{"compound": "SrY3Pd4", "space_group": "P4/mmm", "method": "ML-DFT-r2SCAN", "ρλ product along the best axis [×10⁻¹⁶ Ω m²]": 11.5}
{"compound": "Sc2TaGe2", "space_group": "P4/mbm", "method": "ML-DFT-r2SCAN", "ρλ product along the best axis [×10⁻¹⁶ Ω m²]": 24.5}
{"compound": "Mg2CaOsO6", "space_group": "R3", "method": "ML-DFT-r2SCAN", "ρλ product along the best axis [×10⁻¹⁶ Ω m²]": 97}
{"compound": "MgAg6V", "space_group": "P-1", "method": "ML-DFT-r2SCAN", "ρλ product along the best axis [×10⁻¹⁶ Ω m²]": 18.4}
{"compound": "Pd8AuBi2", "space_group": "C2/m", "method": "ML-DFT-r2SCAN", "ρλ product along the best axis [×10⁻¹⁶ Ω m²]": 14.1}
{"compound": "Zr4Pt3Al16", "space_group": "P-4c2", "method": "ML-DFT-r2SCAN", "ρλ product along the best axis [×10⁻¹⁶ Ω m²]": 26.1}
{"compound": "ordered Ba0.5Ca0.5Ge", "space_group": "Pnma", "method": "ML-DFT-r2SCAN", "ρλ product along the best axis [×10⁻¹⁶ Ω m²]": 43.9}
{"compound": "Ca2Pa2B2Rh5", "space_group": "I-4", "method": "ML-DFT-r2SCAN", "ρλ product along the best axis [×10⁻¹⁶ Ω m²]": 21.4}
{"compound": "MgSn3Ge4", "space_group": "R3m", "method": "ML-r2SCAN+rVV10", "ρλ product along the best axis [×10⁻¹⁶ Ω m²]": 130}
{"compound": "Mg3Ta4W2", "space_group": "P-1", "method": "ML-DFT-r2SCAN", "ρλ product along the best axis [×10⁻¹⁶ Ω m²]": 12.2}
{"compound": "Ba2LaAs3", "space_group": "P-3m1", "method": "ML-r2SCAN+rVV10", "ρλ product along the best axis [×10⁻¹⁶ Ω m²]": 29.7}
{"compound": "YRu3Sc2", "space_group": "P6/mmm", "method": "ML-DFT-r2SCAN", "ρλ product along the best axis [×10⁻¹⁶ Ω m²]": 10.7}
{"compound": "MgNi9Pd2", "space_group": "P4/mmm", "method": "ML-DFT-r2SCAN", "ρλ product along the best axis [×10⁻¹⁶ Ω m²]": 8.0}
{"compound": "Ir5Ga2Mg", "space_group": "Cmmm", "method": "ML-DFT-r2SCAN", "ρλ product along the best axis [×10⁻¹⁶ Ω m²]": 11.0}
{"compound": "BaAgGa2In", "space_group": "Imm2", "method": "ML-DFT-r2SCAN", "ρλ product along the best axis [×10⁻¹⁶ Ω m²]": 14.9}
{"compound": "CaIn2SnBi2", "space_group": "Pmc21", "method": "ML-r2SCAN+rVV10", "ρλ product along the best axis [×10⁻¹⁶ Ω m²]": 22.8}
{"compound": "CaMo2Pd4Ga", "space_group": "R-3m", "method": "ML-DFT-r2SCAN", "ρλ product along the best axis [×10⁻¹⁶ Ω m²]": 13.3}
{"compound": "SeYCu", "space_group": "I4mm", "method": "ML-DFT-r2SCAN", "ρλ product along the best axis [×10⁻¹⁶ Ω m²]": 22.4}
{"compound": "Mg2Ga4CuSn4Au", "space_group": "P4/mmm", "method": "ML-DFT-r2SCAN", "ρλ product along the best axis [×10⁻¹⁶ Ω m²]": 9.6}
{"compound": "MoPt2Si3", "space_group": "Pmc21", "method": "ML-DFT-r2SCAN", "ρλ product along the best axis [×10⁻¹⁶ Ω m²]": 17.0}
{"compound": "ordered Sr0.5Ca0.5Cu", "space_group": "R3m", "method": "ML-r2SCAN+rVV10", "ρλ product along the best axis [×10⁻¹⁶ Ω m²]": 16.4}
{"compound": "SrRuAu2", "space_group": "P4/mmm", "method": "ML-DFT-r2SCAN", "ρλ product along the best axis [×10⁻¹⁶ Ω m²]": 13.1}
{"compound": "La3IrAl3", "space_group": "C2/m", "method": "ML-DFT-r2SCAN", "ρλ product along the best axis [×10⁻¹⁶ Ω m²]": 18.0}
{"compound": "Au4ZnF7", "space_group": "C2/m", "method": "ML-DFT-r2SCAN", "ρλ product along the best axis [×10⁻¹⁶ Ω m²]": 21.0}